Estimated by a model fitted to DFT

1. Cu2O [Pn-3m], +3 state of interstitial Ga atoms, cuprite: ML-HSE06 migration barrier 0.62 eV
2. zircon, ZrSiO4, Ba atom occupying a Si site next to an extra, interstitial Be atom: ML-HSE06 binding energy (positive if they attract) (Ba_Si(+1) + Be_i(+2) → Ba_Si–Be_i(+3)) 0.13 eV
3. HfSiO4, W_i in charge state 0, zircon-type: ML-r2SCAN migration barrier 1.07 eV
4. wurtzite ZnO [P63mc], La on Zn's site next to interstitial Be: surrogate HSE06 binding energy when E_F lies at mid-gap -0.93 eV
5. α-Al2O3 [R-3c], complex of an As_Al substitution and a N interstitial: ML-estimated HSE06 pair binding energy at total charge 0 1.51 eV
6. diamond-cubic Ge, nearest-neighbor pair of a Be_i interstitial and a Ga_Ge substitution: ML-predicted HSE06 Fermi-level-dependent binding energy at the conduction band's bottom 0.24 eV
7. TiN [Fm-3m], Cr on the N site paired with a N vacancy, rock-salt: estimated r2SCAN rate-limiting migration barrier 3.67 eV
8. Nb [Im-3m], fluorine hopping via vacancies, bcc, on Nb's site, paired with a vacancy of Nb: estimated r2SCAN rate-limiting migration barrier 1.06 eV
9. HfZrO4 [Pc], Ga on the O site next to interstitial Na, an ordered alloy: surrogate HSE06 (remark: shallow levels aren't counted) E(+2/+1) − E_VBM 2.86 eV
10. low quartz (SiO2), first-neighbour pair formed by a single Si vacancy and the C_O substitutional defect: ML-predicted HSE06 equilibrium binding energy at mid-gap 6.77 eV
11. β-Ga2O3 [C2/m], Li on Ga's site next to interstitial vanadium (V, which isn't a vacancy): ML-hybrid DFT (HSE06) (remark: shallow levels aren't counted) transition level below conduction band (+1/0) 1.17 eV
12. InGaAs2, interstitial Fe atoms with charge 0, ordered zinc-blende: ML-estimated r2SCAN kinetic barrier to long-range diffusion 0.34 eV
13. ZnSe [F-43m], diffusing Pt interstitials [0], zinc-blende: ML-predicted r2SCAN diffusion barrier 0.6 eV
14. ZrO2, interstitial Fe [0], tetragonal: estimated r2SCAN migration energy 1.39 eV
15. zinc-blende InP [F-43m], substitutional B on the In site in the first coordination shell of the C_P substitutional defect: ML-predicted HSE06 (remark: shallow levels aren't counted) E(+2/-1) − E_VBM 0.04 eV
16. wurtzite GaN [P63mc], interstitial Li atom in the first coordination shell of Ag on the Ga sublattice: surrogate HSE06 (remark: shallow levels aren't counted) transition level for 0/-1 relative to the VBM 1.03 eV
17. wurtzite AlN, complex of a cadmium atom occupying an aluminum site and the nitrogen vacancy: estimated HSE06 binding energy (attraction positive) for Cd_Al(-1) + v_N(+2) → Cd_Al–v_N(+1) 2.31 eV
18. quartz-type GeO2, nearest-neighbour configuration of a vacancy on the Ge sublattice and Ti at a site normally held by Ge: ML-predicted HSE06 fixed-charge binding energy for Ti_Ge(0) + v_Ge(0) → Ti_Ge–v_Ge(0) 1.07 eV
19. bulk hexagonal BN, 1NN complex of substitutional Mn on the B site with a single N atom replacing B: ML-estimated HSE06 binding energy (positive if they attract) (Fermi level at the conduction band's bottom) 1.63 eV
20. 4H-SiC, N interstitial paired with the Mg-on-Si substitution at nearest-neighbour distance: surrogate HSE06 binding energy (positive if they attract) (Mg_Si(-1) + N_i(+1) → Mg_Si–N_i(0)) 2.12 eV
21. monoclinic HfO2, Si occupying one Hf site as a nearest neighbour of Ni at an interstitial site: surrogate HSE06 binding energy for Si_Hf(0) + Ni_i(0) → Si_Hf–Ni_i(0) 1.39 eV
22. TaN [P-6m2], substitutional Mg on the N sublattice diffusing with a N vacancy, WC-type: surrogate r2SCAN migration barrier 4.8 eV
23. anatase (O2Ti), magnesium-on-titanium substitution paired with the vanadium interstitial: ML-estimated HSE (remark: shallow levels aren't counted) ε(0/+) − Ev 2.89 eV
24. MoS2, +3 state of mobile interstitial Br, bulk 2H: ML-estimated r2SCAN energy barrier for diffusion (excluding formation) 0.95 eV
25. Pt [Fm-3m], Ta migration by the vacancy mechanism, fcc, on Pt's site, paired with a vacancy of Pt: ML-estimated r2SCAN migration energy 1.51 eV
26. rock-salt ZrN, Ru on Zr moving with a neighbouring V_Zr: ML-predicted r2SCAN kinetic barrier to long-range diffusion 3.72 eV
27. zinc-blende GaAs, Re_Ga–V_Ga complex [-2]: ML-r2SCAN kinetic barrier to long-range diffusion 2.24 eV
28. c-Si, B_Si substitution next to an O atom occupying a Si site: estimated HSE06 (remark: shallow levels aren't counted) E(+1/0) − E_VBM 0.62 eV
29. bixbyite In2O3, substitutional S on the O site with the Ti_In substitutional defect as its nearest neighbour: ML-predicted HSE06 (remark: shallow levels aren't counted) +5/+3 level relative to the VBM 0.67 eV
30. diamond (C), complex of the N-on-C substitution and a single N interstitial at nearest-neighbour separation: ML-estimated HSE06 (remark: shallow levels aren't counted) ε(0/-1) referenced to the valence band edge 4.9 eV
31. zinc-blende CdTe, 0 state of N_Te bound to a nearest-neighbour Te vacancy: surrogate r2SCAN migration barrier 1.77 eV
32. zinc-blende AlAs, complex of C at a site normally held by As and interstitial Li at nearest-neighbour separation: ML-HSE06 binding energy (positive if they attract) (C_As(-1) + Li_i(+1) → C_As–Li_i(0)) 0.43 eV